Estimated by a model fitted to DFT

Calculations on P replacing O neighboring Y replacing Hf (PO–YHf) in hafnium dioxide (Pca2_1, No. 29) with ML-DFT-HSE06 yield a binding energy of the complex for (P_O–Y_Hf)⁶⁺ from P_O⁷⁺ + Y_Hf¹⁻ (energy cost of separating the pair) of 1.49 eV.